# Surrogate-model predictions for known or invented materials (not calculations)

According to ML-r2SCAN, BaCa5P4 (P-3m1) has an estimated band-gap energy of 1.38 eV.

At the ML-r2SCAN level, a CoSb/4H-SiC (0001) Schottky contact shows an interface energy of 1.60 J m-2.

At the ML model of a learned potential level, a-As₃₁Se₅₂Te₁₇ shows a ρ of 4.55 g/cm³.

At the ML-r²SCAN+rVV10 level, amorphous 47.1Ta₂O₅–23.5TiO₂–20.6ZrO₂–8.8GeO₂ (mol%) (remark: a learned potential made the glass) shows an elastic modulus (E) of 98 GPa.

At the ML-r²SCAN with HSE06 band edges level, a Cr atom occupying an In lattice site (Cr_In) in indium borate (#167) (remark: further charges may be stable) shows a transition level ε(0/1−) measured from the VBM of 4.69 eV.

At the ML-r2SCAN level, Bi₆CaO₂₀P₄ (#2) shows a static dielectric constant ε0 of 34.3.

At the ML-HSE06 level, interstitial H (Hᵢ) in calcium metavanadate (#12) (remark: further charges may be stable) shows a transition level ε(1+/0) measured from the VBM of 2.51 eV.

According to an ML model of the study of adsorption in HSE06 (starting from r²SCAN's structures), the (151) face of CaGeMn₂N₄ (#65) has a HSE06-calculated nitrogen adsorption energy ΔE_N of 1.05 eV.

At the ML-r2SCAN level, the (100) face of strontium iridium oxide (Sr₂IrO₅) (#62) shows an E_vac − E_VBM of 4.73 eV.

According to ML-HSE06, a C atom occupying a N lattice site (C_N) in barium vanadium nitride (Ba₂VN₃) (#64) (remark: further charges may be stable) has a transition level ε(1+/0) measured from the VBM of 0.39 eV.

At the ML-r²SCAN+rVV10 with HSE06 band edges level, P63/mmc Na3As(0001) on P63/mmc MoTe2(0001) shows a VBM of the film relative to the substrate of 0.78 eV.

According to ML-r²SCAN+rVV10, Ag (111)/TaC (110) (remark: this method failed a lab check) has an ideal work of separation (W_sep) of 2.63 J m-2.

According to ML-HSE06, Zr vacancy in Zr3SiO8 (I-42m) (remark: further charges may be stable) has a transition level ε(0/1−) measured from the VBM of 1.69 eV.

At the ML-r²SCAN on a learned potential's paths level, O vacancy diffusion in calcium hafnate (#62) (ion charge: -2, path: the easiest) shows a migration energy of 0.63 eV.

At the ML-r²SCAN+rVV10 level, Y2SnS5 (Pbam) shows a shear modulus μ of 45.2 GPa.

According to ML-r2SCAN, the (102) face of tungsten monoboride (#62) has an electron work function of 4.70 eV.

According to ML-r2SCAN, silver aluminate (#122) has a bulk modulus of 130 GPa.

According to ML-r²SCAN+rVV10, I-42m Cu2CdGeTe4(001) on P-42m AgIn5Se8(001) (remark: this method failed a lab check) has a separation work of 0.58 J m-2.

At the ML-r2SCAN level, amorphous Hf60Cu23Zr17 oxynitride with 37% N (remark: a learned potential made the glass) shows a zero-frequency dielectric constant of 23.6.

At the ML-r²SCAN with HSE06's shift level, amorphous 67.9ZrO₂–19Al₂O₃–13.1GeO₂ (mol%) (remark: a learned potential made the glass; this method failed a lab check) shows an estimated band gap energy by the Tauc method of 5.29 eV.

At the ML-r2SCAN level, amorphous Si61Ba39 oxynitride with 29% N (remark: a learned potential made the glass) shows a zero-frequency dielectric constant of 10.8.

According to ML-HSE06, thallium gadolinium beryllium fluoride (TlGdBeF₆) (#11) has an estimated band-gap energy of 6.84 eV.

According to ML-r²SCAN+rVV10 with HSE06 band edges, a Sr atom occupying a K lattice site (Sr_K) in CdK₄PSb (#160) (remark: further charges may be stable) has a transition level ε(1+/0) measured from the VBM of 1.29 eV.

At the ML-r²SCAN+rVV10 level, the (101̄) face of cobalt(II) sulfide (#12) shows a surface energy per unit area of 0.51 J m-2.